Estimated by a model fitted to DFT

We ran estimated r2SCAN+rVV10 on Fm-3m Ag(111) on Pnma TiSi(110) and found that its separation work is 1.99 J/m².
When I4/mmm NbGa3(101) on P4/mbm Hf3Si2(110) is calculated with estimated r2SCAN+rVV10, the separation work is 4.45 J/m².
We ran estimated r2SCAN+rVV10 on I41/a SrZnF4(112) on P63mc CdSe(11-20) and found that its separation work is 0.68 J/m².
We ran estimated r2SCAN+rVV10 on K3Bi(0001) deposited on SnSe(100) (Pnma) and found that its separation work is 0.42 J/m².
When the Be(0001)/LiCl(001) (rock salt type) interface is calculated with estimated r2SCAN+rVV10 (remark: this method failed a lab check: a work of adhesion's change between two substrates), the ideal work of separation (W_sep) is 0.3 J/m².
When TiB(101) deposited on Th(110) is calculated with estimated r2SCAN+rVV10, the separation work is 3.22 J/m².
We ran estimated r2SCAN+rVV10 on Mo(110) deposited on Ti3O(0001) and found that its separation work is 5.58 J/m².
When TaSb2(10-1) deposited on SrSb2O6(11-20) is calculated with estimated r2SCAN+rVV10 (remark: this method failed a lab check: work of separation), the separation work is 0.75 J/m².
When Rh(001) on ReB2(11−20) (rhenium diboride structure) is calculated with estimated r2SCAN+rVV10 (remark: this method has passed no lab check, and failed one on pairs that react), the ideal work of separation (W_sep) is 5.51 J/m².
When AuSn4(010) deposited on ThRh3(100) is calculated with estimated r2SCAN+rVV10, the separation work is 3.94 J/m².
We ran estimated r2SCAN+rVV10 on LaRh2(110) deposited on Ca3AsN(100) (remark: this method failed a lab check: work of separation) and found that its separation work is 1.81 J/m².
When InSb(110) deposited on NaCl(100) is calculated with estimated r2SCAN+rVV10, the separation work is 0.17 J/m².